# Values estimated by a neural network (not calculations)

crystal & space group & theory & Re(ε) at 633 nm \\
\hline
tetragonal Ca$_{2}$Cu$_{4}$GaGe$_{3}$ & P$\bar{4}$m2, No. 115 & ML-DFT (r2SCAN) & -9.5 \\
hexagonal La$_{2}$Pt$_{9}$B$_{6}$ & P6/mmm, No. 191 & ML-DFT (r2SCAN) & 0.3 \\
Ca3Mg2Cu & P4/mmm & ML-DFT (r2SCAN) & -6.8 \\
orthorhombic La$_{2}$N$_{3}$Si & Imm2, No. 44 & ML-DFT (r2SCAN) & 4.1 \\
CaAu2La & Pnma & ML-DFT (r2SCAN) & -8.0 \\
tetragonal PtAg$_{4}$Zn$_{5}$ & P4/mmm, No. 123 & ML-DFT (r2SCAN) & -14.8 \\
Mg16Zn13In10P & I41/amd & ML-DFT (r2SCAN) & -26.2 \\
orthorhombic La$_{2}$NiZn$_{3}$ & Fmmm, No. 69 & ML-DFT (r2SCAN) & -9.7 \\
tetragonal MnAgZn$_{4}$ & P4/mmm, No. 123 & ML-DFT (r2SCAN) & -9.0 \\
monoclinic Ca$_{4}$InGe$_{4}$ & C2/c, No. 15 & ML-DFT (r2SCAN) & 9.4 \\
orthorhombic YMg$_{2}$Ag & Cmcm, No. 63 & ML-DFT (r2SCAN) & -13.2 \\
orthorhombic Zn$_{3}$Ga$_{3}$CoSiSn$_{12}$ & Ama2, No. 40 & ML-DFT (r2SCAN) & -10.0 \\